According to ML-r2SCAN+rVV10, amorphous SnO$_{2}$–In$_{2}$O$_{3}$–Al$_{2}$O$_{3}$–ZnO (39.7 mol% SnO$_{2}$, 19.2 mol% In$_{2}$O$_{3}$, 17.8 mol% Al$_{2}$O$_{3}$, 23.3 mol% ZnO) (remark: a learned potential made the glass) has a formation energy of -2.10 eV atom⁻¹.

According to ML-r2SCAN+rVV10, amorphous HfO$_{2}$-MgO (molar ratio 92:8) (remark: a learned potential made the glass) has a formation energy of -3.69 eV atom⁻¹.

According to ML-r2SCAN+rVV10, amorphous Si$_{0.67}$B$_{0.27}$Al$_{0.06}$O$_{1.33}$N$_{0.33}$ (remark: a learned potential made the glass) has a formation energy of -2.43 eV atom⁻¹.

According to ML-r2SCAN+rVV10, amorphous Al$_{75}$H$_{18}$B$_{7}$ (density 2.355 g/cm³) (remark: a learned potential made the glass) has a formation energy of 0.14 eV atom⁻¹.